Estimates for ideal, clean interfaces

crystal & functional & remark & result \\
\hline
LaOF(100) on a SiC(110) (F$\bar{4}$3m) substrate & surrogate r²SCAN+rVV10 & - & interface separation energy 1.3 J m-2 \\
SnS(100) on a Cs$_{2}$S$_{3}$(110) substrate & surrogate r²SCAN+rVV10 & - & interface separation energy 0.3 J m-2 \\
PdHg(101) on a Ca(111) substrate & surrogate r²SCAN+rVV10 & - & interface separation energy 2.1 J m-2 \\
Ce(111)/SrSnO$_{3}$(001) interface & surrogate r²SCAN+rVV10 & this method failed a lab check: a work of adhesion's change between two substrates & work of interfacial separation per unit area 3.7 J m-2 \\
Nb(110) on a Ba$_{2}$ZnSb$_{2}$(010) substrate & surrogate r²SCAN+rVV10 & this method failed a lab check: work of separation & interface separation energy 1.3 J m-2 \\
Pm-3m TiTc(111) on P-31c Ti6O(0001) & surrogate r²SCAN+rVV10 & - & interface separation energy 5.1 J m-2 \\
CuPd(110)/Ta-ended Ta$_{2}$B(001) interface & surrogate r²SCAN+rVV10 & this method has passed no lab check, and failed one on pairs that react & work of interfacial separation per unit area 4.7 J m-2 \\
Rh(100) on a RuB$_{2}$(001) substrate & surrogate r²SCAN+rVV10 & - & interface separation energy 4.4 J m-2 \\